- Ti6Si2Ni4BiPd2 (P4/mmm): ML-r²SCAN imaginary dielectric function ε2 (interband only) at 0.75 eV 42.7
- Sc3Mg (Pnma): ML-r²SCAN imaginary dielectric function ε2 (interband only) at 0.75 eV 48.5
- SrCrRuP2 (I-4m2): ML-r²SCAN imaginary dielectric function ε2 (interband only) at 0.75 eV 17.0
- TaNi₃Zn₂ (P4/mmm): ML-r²SCAN imaginary dielectric function ε2 (interband only) at 0.75 eV 48.8
- Mg₃AgN (Imma): ML-r²SCAN imaginary dielectric function ε2 (interband only) at 0.75 eV 26.2
- Sc₆FeNi₆Ru (F4̄3m): ML-r²SCAN imaginary dielectric function ε2 (interband only) at 0.75 eV 55
- TaNbO₄ (P6/mmm): ML-r²SCAN imaginary dielectric function ε2 (interband only) at 0.75 eV 6.0
- InMg₃Ni₈ (R3m): ML-r²SCAN imaginary dielectric function ε2 (interband only) at 0.75 eV 56